Estimated by a model fitted to DFT

1. Pb(111) bonded to InTaO4(−111): ML-r2SCAN+rVV10 (remark: this method failed a lab check: a work of adhesion's change between two substrates) interfacial work of separation 0.56 J m⁻²
2. Ca3PN(110)/Gd3BiO3(100) interface: ML-r2SCAN+rVV10 interfacial work of separation 1.14 J m⁻²